Estimates for ideal, clean interfaces

Within estimated r²SCAN+rVV10, ThTe(110) grown on MnIr(112) is found to have a work of separation of 3.57 J/m². I41/amd Sn(110) on Pm-3m YB6(110) was studied in estimated r²SCAN+rVV10, where its work of separation equals 1.54 J/m². a Mg(0001) coating on rutile-type MgF$_2$(101) was studied in estimated r²SCAN+rVV10 (remark: this method failed a lab check: a work of adhesion's change between two substrates), where its work of separation equals 0.49 J/m². Within estimated r²SCAN+rVV10, P6/mmm VB2(10-11) on P4/nmm SnO(001) (remark: this method failed a lab check: work of separation) is found to have a work of separation of 1.09 J/m². a Rh(111) coating on TiSi$_2$(010) (C54 type) was studied in estimated r²SCAN+rVV10 (remark: this method has passed no lab check, and failed one on pairs that react), where its work of separation equals 4.66 J/m². Within estimated r²SCAN+rVV10, Ccce AuSn4(010) on F-43m BAs(100) (remark: this method failed a lab check: work of separation) is found to have a work of separation of 1.67 J/m². Within estimated r²SCAN+rVV10, Cmcm BaPd(111) on Fm-3m NbC(100) is found to have a work of separation of 1.45 J/m². Within estimated r²SCAN+rVV10, P63/mmc RhTe(10-10) on P6/mmm YB2(11-20) is found to have a work of separation of 2.33 J/m².